Estimated by a model fitted to DFT

{"compound": "baddeleyite-type HfO2", "system": "complex of Te replacing O and an interstitial Cr atom", "method": "ML-DFT-HSE06", "E_bind for Fermi level at the host's own trapped hole's level (energy released on pairing) [eV]": -4.69}